Compound & Space group & Case & Method & Remark & Result \\
\hline
Ge$_{2}$LiN$_{6}$V & C2/c & migration of the Li vacancy, ion charge: 1, path: the easiest & ML-HSE06 on a learned potential's paths & - & E$_m$ 1.33 eV \\
a-SiO$_2$/(Hg,Mo)O$_x$/a-HfO$_2$ (Hg:Mo = 50:50 in the interlayer) & - & - & ML-r2SCAN & a learned potential made the glass; this method failed a lab check; the HfO2 is largely crystalline & ΔV$_{th}$ -0.660 V \\
Sc3Zr5Ga2C5Br & R3m & - & ML-r2SCAN & - & estimated band gap 0.00 eV \\
Ni$_3$Tl & Pm$\bar{3}$m & paired Ni-on-Tl and Tl-on-Ni antisites, charge: 0 & ML-r2SCAN & - & site-exchange energy for two neighboring atoms 0.86 eV \\
La6Y4Tl30Si15 & P-62m & - & ML-r2SCAN & - & K$_0$ 47.4 GPa \\
Ba$_4$Cu$_3$Ni(101) & Pmc2$_1$ & - & ML-r2SCAN & - & surface formation energy 0.37 J m-2 \\
Pt2MnNb & I4/mmm & (112) surface & an ML model of the study of adsorption in HSE06+D4 (starting from r²SCAN's structures) & - & CO adsorption energy (HSE06+D4) -1.76 eV \\
Mn$_{23}$OsO$_{24}$ & P$\bar{3}$m1 & - & ML-r²SCAN+U & - & K$_0$ 153 GPa \\
ScTiSbO$_6$ & P4$_2$nm & - & ML-r²SCAN+rVV10 & - & formation energy per atom -2.87 eV per atom \\
Ho$_{10}$VCr$_2$Ir$_6$ & R3 & - & ML-HSE06 & 4f levels left out & estimated band gap 0.00 eV \\
SmPaO$_4$ & I4$_1$/amd & - & ML-r2SCAN & - & K$_0$ 206 GPa \\
amorphous Hf$_{27}$Sb$_6$Te$_{67}$ & - & - & ML-r2SCAN & a learned potential made the glass & zero-frequency dielectric constant 23.1 \\
amorphous As$_{18}$Ge$_7$Se$_{75}$ & - & - & ML-r²SCAN+D3 & a learned potential made the glass & estimated band gap E$_g$ excluding band-tail states 1.69 eV \\
monolayer α-In2Se3 (tetrahedral In down) on As(0001) & - & - & ML-r²SCAN+rVV10 & - & unrelaxed work of adhesion 0.23 J m-2 \\
AlSb/In0.8125Al0.1875P on InAs0.4375P0.5625(001) & - & - & ML-HSE06 + SOC & this method failed a lab check & band offset VBM(AlSb) − VBM(In$_{0.8125}$Al$_{0.1875}$P) 0.77 eV \\
I4/mcm W2B(001) on I4/mmm Sr2ZnN2(001) & - & - & ML-r²SCAN+rVV10 & this method failed a lab check & work of interfacial separation 1.85 J m-2 \\